# A fitted model's guesses for materials that may not exist

Calculations on RuAl(110) bonded to Ru-terminated caesium chloride-structured RuSi(111) with ML-r2SCAN+rVV10 (remark: this method failed a lab check) yield a Young's contact angle of 67 °. With ML-r2SCAN+rVV10, we obtain for Ca(111) on YVO4(100) (zircon structure) (remark: this method failed a lab check) a Young's contact angle of 6 °. With ML-r2SCAN+rVV10, we obtain for Tl(0001) bonded to lithium niobate-structured LiTaO3(10−10) (remark: this method failed a lab check) a Young's contact angle of 97 °. With ML-r2SCAN+rVV10, we obtain for Tl(0001) bonded to B-type pentoxide-structured Nb2O5(111) (remark: this method failed a lab check) a Young's contact angle of 86 °. Calculations on Ga(010) bonded to ThH2-structured Pt2Si(112) with ML-r2SCAN+rVV10 (remark: this method failed a lab check) yield a Young's contact angle of 25 °. With ML-r2SCAN+rVV10, we obtain for Ru(0001) bonded to Mn5Si3-structured Ti5Si3(10−10) (remark: this method failed a lab check) a Young's contact angle of 55 °. Calculations on Ir(001) bonded to Ga-terminated 211 MAX-structured Ti2GaC(0001) with ML-r2SCAN+rVV10 (remark: this method failed a lab check) yield a Young's contact angle of 61 °. With ML-r2SCAN+rVV10, we obtain for Ir(111) bonded to tugarinovite-structured MoO2(010) (remark: this method failed a lab check) a Young's contact angle of 118 °. With ML-r2SCAN+rVV10, we obtain for RuAl(110) bonded to anti-CdI2-structured Ta2C(0001) (remark: this method failed a lab check) a Young's contact angle of 17 °. Calculations on Pd(111) bonded to C-terminated ζ-Fe2N-structured W2C(110) with ML-r2SCAN+rVV10 (remark: this method failed a lab check) yield a Young's contact angle of 29 °. Calculations on Sr(001) bonded to rutile-structured MgF2(100) with ML-r2SCAN+rVV10 (remark: this method failed a lab check) yield a Young's contact angle of 91 °. With ML-r2SCAN+rVV10, we obtain for La(111) bonded to ilmenite-structured MgTiO3(10−14) (remark: this method failed a lab check) a Young's contact angle of 26 °. Calculations on In(101) bonded to orthorhombic perovskite-structured LaScO3(001) with ML-r2SCAN+rVV10 (remark: this method failed a lab check) yield a Young's contact angle of 59 °. Calculations on Ta(110) bonded to Mo-terminated cubic perovskite-structured SrMoO3(001) with ML-r2SCAN+rVV10 (remark: this method failed a lab check) yield a Young's contact angle of 76 °. Calculations on Pt(001) on CaTiO3(001) (orthorhombic perovskite structure) with ML-r2SCAN+rVV10 (remark: this method failed a lab check) yield a Young's contact angle of 119 °. Calculations on Al3Sc(111) bonded to Ta-terminated ε-Fe2N-structured Ta2N(0001) with ML-r2SCAN+rVV10 (remark: this method failed a lab check) yield a Young's contact angle of 0 °. Calculations on CuPd(110) bonded to calcite-structured CaCO3(10−14) with ML-r2SCAN+rVV10 (remark: this method failed a lab check) yield a Young's contact angle of 129 °. With ML-r2SCAN+rVV10, we obtain for Al(111) bonded to bixbyite-structured Y2O3(110) (remark: this method failed a lab check) a Young's contact angle of 79 °. With ML-r2SCAN+rVV10, we obtain for Hf(0001) bonded to zircon-structured HfSiO4(100) (remark: this method failed a lab check) a Young's contact angle of 101 °. With ML-r2SCAN+rVV10, we obtain for Li(110) on ScPO4(100) (zircon structure) (remark: this method failed a lab check) a Young's contact angle of 28 °. Calculations on CoAl(110) bonded to In2O3(110) (bixbyite type) with ML-r2SCAN+rVV10 (remark: this method failed a lab check) yield a Young's contact angle of 105 °. With ML-r2SCAN+rVV10, we obtain for Ag(001) bonded to B-type pentoxide-structured Nb2O5(110) (remark: this method failed a lab check) a Young's contact angle of 114 °. Calculations on Ni(001) on SnO2(110) (rutile structure) with ML-r2SCAN+rVV10 (remark: this method failed a lab check) yield a Young's contact angle of 105 °. Calculations on Zn(0001) bonded to SiC(10−10) (4H type) with ML-r2SCAN+rVV10 (remark: this method failed a lab check) yield a Young's contact angle of 0 °.